Estimates, from a fitted model

Columns: ML-estimated average volume per atom [Å³]; ML-estimated bulk modulus [gigapascals]; ML-estimated Debye temperature θ_D [kelvin]; ML-estimated formation energy [eV per atom]; ML-estimated linear thermal expansion coefficient [ppm/K]
La2Ti2Se2O5, 16.6, 98, 342, -3.1, 10.3
H6PdMo4Cl2N2, 11.8, 58, 303, -0.39, 14.8
Cu2CrAlS4, 17.7, 81, 315, -0.8, 9.0
K3Fe3I4O4, 25, 25.4, 181, -1.4, 22.4
BaVTaO6, 15.1, 68, 330, -3.0, 6.6
Mg2InBiSe5, 25, 44.2, 217, -0.9, 13.3
Ba2AlPbF9, 15.2, 53, 280, -3.6, 18.3
NbHg3Se2OF5, 18.4, 38.8, 173, -1.7, 22.7
Na3Fe5BaO10, 13.6, 91, 421, -1.9, 11.7
ZrCd2Cu4Sn2S10, 21, 62, 262, -0.68, 9.2
TaMo2Br6, 27, 17.3, 136, -0.8, 21.8
Mg3TeP2Ca3O14, 12.2, 100, 521, -2.9, 10.0
Ti2Ce3S8I, 23, 58, 270, -1.9, 15.7
P-1 ZnH8C4S7, 14.8, 11.6, 238, -0.12, 25.6
Sr3HfGe2O9, 13.6, 131, 461, -3.0, 8.1
CoTeSe4, 23, 39.6, 227, -0.21, 15.6
CdF7KZn2, 13.6, 68, 336, -2.7, 13.9
KSi0.06HC0.94O3, 12.7, 23.4, 334, -1.7, 33.8
Na3Ga20, 20, 48.6, 259, -0.09, 21.7
ZnTm2Te4, 31, 40.1, 178, -1.2, 11.5
DyCu2Ge2, 16.7, 102, 338, -0.53, 14.3
Ga2Al3H7S6O6, 14.9, 27.7, 329, -1.4, 12.8
K5BaBi3, 42, 17.9, 140, -0.65, 31.2
Sm2TiBe2O7, 11.3, 154, 542, -3.5, 8.5
Ho3Cd2S11In3, 24, 74, 238, -1.4, 8.2
Pt3Mn2Sn6, 20, 103, 210, -0.44, 13.6
NdGa2ClO4, 14.4, 105, 394, -2.7, 10.0
P3H3WI2O2, 20, 14.9, 170, -0.61, 21.9
R3c Ca4KP3O12, 13.1, 80, 522, -3.2, 13.7
RbH6Si2S2NO4, 13.2, 22.2, 309, -1.4, 21.8
CH3NO7Yb, 10.6, 39.9, 338, -1.5, 16.3
FeSCl7, 26, 11.1, 167, -0.63, 29.9